Machine-learning estimates for real and hypothetical materials:

NaSbO3/AgTa0.5Sb0.5O3 on AgNbO3(001)
functional: an ML model of a dielectric-dependent hybrid + spin-orbit coupling
remark: this method failed a lab check
valence band step from the second layer to the first layer: -1.00 eV

Bi0.5Y0.5InO3/LaScO3 on NdGaO3(001)
functional: an ML model of a dielectric-dependent hybrid + spin-orbit coupling
remark: this method failed a lab check
valence band step from the second layer to the first layer: 0.92 eV

CaSnO3/Ba0.5Ca0.5Hf0.5Ti0.5O3 on La0.5Y0.5ScO3(001)
functional: an ML model of a dielectric-dependent hybrid + spin-orbit coupling
remark: this method failed a lab check
valence band step from the second layer to the first layer: -0.56 eV

LaIn0.75Al0.25O3/KNbO3 on SrTiO3(001)
functional: an ML model of a dielectric-dependent hybrid + spin-orbit coupling
remark: this method failed a lab check
valence band step from the second layer to the first layer: 0.26 eV